# Approximate values from a learned model for materials that may not exist

[ML-DFT-r2SCAN] CaAl2ThO6 (space group Pmc21): mean linear thermal expansion at 300 K = 8.0 ppm/K
[ML-r²SCAN, quasi-harmonic to first order] TbZn₃CuBi₂ (space group P312, no. 149): mean linear thermal expansion at 300 K by r2SCAN = 18.1 10⁻⁶/K
[ML-DFT-r2SCAN] Ga₂FeSi (space group Fm3̄m, no. 225): mean linear thermal expansion at 300 K = 18.2 ppm/K
[ML-r²SCAN, quasi-harmonic to first order] CdIn₂SnP₄ (space group I4̄, no. 82): mean linear thermal expansion at 300 K by r2SCAN = 5.1 10⁻⁶/K
[ML-DFT-r2SCAN] ScTiFe₄ (space group Cm, no. 8): mean linear thermal expansion at 300 K = 9.3 ppm/K
[ML-DFT-r2SCAN] TlYThTe₄ (space group P2/m, no. 10): mean linear thermal expansion at 300 K = 15.8 ppm/K
[ML-r²SCAN, quasi-harmonic to first order] Zr3Sc2AlFe8 (space group C2/m): mean linear thermal expansion at 300 K by r2SCAN = 8.7 10⁻⁶/K
[ML-DFT-r2SCAN] LiVWO6 (space group Cm): mean linear thermal expansion at 300 K = 14.9 ppm/K
[ML-r²SCAN+rVV10, quasi-harmonic to first order] LiYS2 (space group R-3m): mean linear thermal expansion at 300 K by r2SCAN = 21.5 10⁻⁶/K
[ML-DFT-r2SCAN] Sc₃SbO₇ (space group C222₁, no. 20): mean linear thermal expansion at 300 K = 5.3 ppm/K
[ML-DFT-r2SCAN] SrO2 (space group I4/mmm): mean linear thermal expansion at 300 K = 21.5 ppm/K
[ML-r²SCAN, quasi-harmonic to first order] Ag₄WO₅ (space group P1̄, no. 2): mean linear thermal expansion at 300 K by r2SCAN = 12.5 10⁻⁶/K